Surrogate-model predictions for materials that may not exist (not calculations).

With ML-DFT (r2SCAN), we obtain for trigonal PbTiI6 (P-3m1, no. 164) an effective mass of a hole (m*h) of 1.14 mₑ.
Calculations on tetragonal LiMgMoF6 (P4_2nm, no. 102) with ML-r2SCAN+U yield an effective mass of a hole (m*h) of 18.7 mₑ.
With ML-r2SCAN+rVV10, we obtain for orthorhombic Sr2TiOBr5 (Pnma, no. 62) an effective mass of a hole (m*h) of 45 mₑ.
Calculations on cubic Ba6NaBr3O3F6 (P2_13, no. 198) with ML-DFT (r2SCAN) yield an effective mass of a hole (m*h) of 20.2 mₑ.